{"compound": "FeMgCuYO₆", "space_group": "Pc", "method": "ML-r2SCAN+U", "incompressibility [GPa]": 156}
{"compound": "Ag5Pb", "space_group": "Pmmn", "method": "ML-r²SCAN", "incompressibility [GPa]": 83}
{"compound": "CaZrNiPt", "space_group": "F-43m", "method": "ML-r²SCAN", "incompressibility [GPa]": 110}
{"compound": "Au₂IrTi₂Sr₂", "space_group": "Pmm2", "method": "ML-r²SCAN", "incompressibility [GPa]": 64}
{"compound": "Cs12Sr17Te9Pb2S16", "space_group": "P-1", "method": "ML-r2SCAN+rVV10", "incompressibility [GPa]": 31}
{"compound": "Zn₂HgF₆", "space_group": "P3̄m1", "method": "ML-r2SCAN+rVV10", "incompressibility [GPa]": 104}
{"compound": "Li4Ti5V3O16", "space_group": "Cm", "method": "ML-r2SCAN+U", "incompressibility [GPa]": 135}
{"compound": "Rh₄Fe₅", "space_group": "P4/mmm", "method": "ML-r2SCAN+rVV10", "incompressibility [GPa]": 212}